Crystal & Symmetry & System & Theory & Remark & Ionization potential [eV] \\
\hline
ScSb$_{3}$Te$_{6}$ (10-1) & P2$_{1}$/m, no. 11 & - & ML-r²SCAN+rVV10 & - & 4.7 \\
C6H4O2NBr & P-1 & (010) surface & ML-r²SCAN+rVV10 & - & 5.9 \\
Na$_{6}$Cd$_{3}$Si$_{5}$Se$_{13}$ (103) & C2/c, no. 15 & - & ML-r²SCAN & - & 5.0 \\
K$_{2}$ZrSnTe$_{4}$ (10-1) & P2/c, no. 13 & - & ML-r²SCAN+rVV10 & - & 4.0 \\
GaTeI (101) & Pnnm, no. 58 & - & ML-r²SCAN+D4 & - & 5.9 \\
Rb$_{2}$Te$_{2}$S (201) & Pnma, no. 62 & - & ML-r²SCAN & - & 4.0 \\
TcTeS (110) & F-43m, no. 216 & - & ML-r²SCAN & - & 4.9 \\
beta-Pb$_{3}$V$_{2}$O$_{8}$ (10-1) & - & - & ML-r²SCAN & - & 6.1 \\
RaCaO$_{2}$ (100) & I4$_{1}$/amd, no. 141 & - & ML-r²SCAN & - & 3.1 \\
Sr4ZrN4 & P-1 & (-113) surface & ML-r²SCAN & - & 2.0 \\
Ca$_{4}$GeSnSe$_{8}$ (310) & F-43m, no. 216 & - & ML-r²SCAN & - & 5.2 \\
lacunar spinel AlMo$_{4}$S$_{8}$ (100) & F-43m, no. 216 & - & ML-r²SCAN & - & 5.3 \\
SrZnOSe (10-10) & P6$_{3}$mc, no. 186 & - & ML-r²SCAN & - & 5.1 \\
Cu$_{2}$TiO$_{4}$ (110) & P4$_{3}$22, no. 95 & - & ML-r²SCAN+rVV10 & - & 5.7 \\
MnF$_{2}$ (100) & Fd-3m, no. 227 & - & ML-r²SCAN+U+rVV10 & - & 6.2 \\
BaCeW$_{2}$N$_{6}$ (011) & Amm2, no. 38 & - & ML-r²SCAN & - & 4.6 \\
PtZr$_{2}$O$_{6}$ (310) & Pnnm, no. 58 & - & ML-r²SCAN & - & 6.1 \\
KSrP & P4/nmm & (001) surface & ML-r²SCAN+rVV10 & - & 2.3 \\
RbLiCeCl$_{6}$ (10-10) & P-31c, no. 163 & - & ML-r²SCAN+rVV10 & - & 7.6 \\
KF (10-10) & P6$_{3}$/mmc, no. 194 & - & ML-r²SCAN & - & 5.8 \\
NaPS$_{2}$ (101) & P-1, no. 2 & - & ML-r²SCAN & - & 5.5 \\
Li$_{2}$Sn$_{2}$S$_{3}$ (100) & P-1, no. 2 & - & ML-r²SCAN+rVV10 & - & 4.8 \\
Mg$_{4}$Cr$_{4}$Ge$_{3}$Te$_{3}$S$_{13}$ (012) & I2$_{1}$2$_{1}$2$_{1}$, no. 24 & - & ML-r²SCAN+rVV10 & - & 5.5 \\
Mn(O$_{2}$)$_{2}$ (110) & P-1, no. 2 & - & ML-r²SCAN & - & 7.0 \\
La$_{2}$NiTiO$_{6}$ (0001) & R-3, no. 148 & - & ML-r²SCAN & - & 4.6 \\
Cd$_{5}$Y$_{2}$O$_{8}$ (101) & I4/mmm, no. 139 & - & ML-r²SCAN & - & 5.3 \\
UO$_{3}$ (110) & C2/c, no. 15 & - & ML-r²SCAN & - & 7.7 \\
AlTiTaN$_{4}$ (100) & Pnma, no. 62 & - & ML-r²SCAN & - & 5.6 \\
SrNd2Sc2BeO8 & P21/c & (100) surface & ML-r²SCAN & 4f levels left out & 5.6 \\
BiTi$_{2}$TaO$_{8}$ (001) & P2/m, no. 10 & - & ML-r²SCAN & - & 5.9 \\
AcScO$_{2}$S (110) & Cmcm, no. 63 & - & ML-r²SCAN+rVV10 & - & 5.1 \\
BaCa(CN$_{2}$)$_{2}$ (10-14) & R-3m, no. 166 & - & ML-r²SCAN & - & 4.6 \\